A machine-learned model estimated all of the following values to approximate the stated functional; they are not calculations or measurements. Some random noise has been added.

With exchange and correlation described by ML-r2SCAN, the interfacial work of separation for the Sn(100)/Si-ended Ti3SiC2(0001) (312 MAX structure) boundary decorated with 2.1 atoms of Al per square nanometre (remark: not checked against measurements) is 0.9 J/m2.
The ML-HSE06 value of the pair stabilization energy (energy saved by combining two neutral defects into a neutral complex) for a complex of an interstitial vanadium atom and one S atom in place of a host O atom at nearest-neighbour separation in monoclinic HfO2 is 0.4 eV.
The table lists the ML-r2SCAN separation energy per unit area (after relaxation, impurity kept on the side that minimizes the energy) for Bi(0001) in contact with HfSi2(111) (C49 structure) across an interface containing a sheet density of 1.2e15 B atoms per cm² (remark: not checked against measurements) as 0.5 J/m².
We consider interstitial Cr at the interface of Si(001) with an overlayer of NbNi3 (remark: an idealized interface), for which the ML-r2SCAN interface segregation energy (lowest-energy interface site minus semiconductor bulk site) is about -1.7 eV.
The ML-r2SCAN dopant segregation energy (best interface site relative to the semiconductor interior, negative if the interface is preferred) for substitutional Mg at the interface of Ir2Si on Si(110) (remark: an idealized interface) is -2.7 eV.
We consider Pd(001) bonded to CrB-type VB(101) with B at a dose of 1.3e15 cm^-2 in between (remark: this method has passed no lab check, and failed one on pairs that react), for which the ML-r2SCAN+rVV10 impurity-modified work of separation is 3.86 J/m².
ML-HSE06 puts the defect-pair binding energy for the nearest-neighbour pair of the Cr adatom and an added W atom on top of the layer in monolayer MoS2 (remark: all defects neutral) at about 2.7 eV.
The ML-r2SCAN solute segregation energy (energy with the dopant at its preferred interface site less that with it in the semiconductor) for PtGe on Si(001) with Sb occupying one Si site at the interface (remark: an idealized interface) is -0.66 eV.
With the ML-HSE06 functional, the binding energy (separated minus paired, all defects neutral) for an extra S atom between lattice sites directly beside Cl at a site normally held by O in LaAlO3 (R-3c) works out to about 3.1 eV.
Our ML-r2SCAN+rVV10 estimate of the work of separation for an overlayer of Ir(111) on RuO2(101) (rutile structure) with B impurities at 1.3e15 cm⁻² at the buried interface (remark: this method has passed no lab check, and failed one on pairs that react) is about 4.5 J/m².
For an interface between ZrNi2Ga and Ge(110) containing the S-on-Ge substitution (remark: an idealized interface), the interfacial dopant segregation energy expected from ML-r2SCAN is -3.6 eV.
